Within ML-r2SCAN+rVV10, a R-3m MgAl2Se4(0001)/Pnna GeAsSe(001) stack is found to have an interfacial dipole of -0.1 eV. an I41/amd TiO2(112)/P3121 AlAsO4(10-12) stack, lattice match 2 was studied in ML-r2SCAN+rVV10, where its interfacial dipole equals -1.3 eV. Within ML-r2SCAN+rVV10, an I-42d AgGaS2(101)/R-3m NaYS2(10-14) stack is found to have an interfacial dipole of 1.3 eV. Within ML-r2SCAN+rVV10, an Im-3m K(110)/I4/mmm Na2HgO2(001) stack is found to have an interfacial dipole of 0.1 eV. an I-42m V3S(110)/R-3m YOF(0001) stack was studied in ML-r2SCAN+rVV10, where its interfacial dipole equals 0.9 eV. Within ML-r2SCAN+rVV10, Pnma GaO2H(100) on P-3m1 Ba3MgNb2O9(01-11) is found to have an interfacial dipole of 1.0 eV. Within ML-r2SCAN+rVV10, R-3m CdCl2(0001) on P-3m1 Nd2O3(0001), fit 3 is found to have an interfacial dipole of -0.4 eV. a P-6m2 NbN(10-10)/Pm-3m KZnF3(100) stack was studied in ML-r2SCAN+rVV10, where its interfacial dipole equals 0.2 eV.